Surrogate-model predictions

Q: What does ML-r²SCAN+rVV10 give for zirconium disilicide (021) (Cmcm) on top of zirconium monogermanide (110) (Pnma)?
A: The ideal work of separation (W_sep) is 2.42 J m⁻².

Q: What does ML-r²SCAN+rVV10 give for YGe(010) (Cmcm) on top of molybdenum(111) (Im3̄m)?
A: The ideal work of separation (W_sep) is 3.08 J m⁻².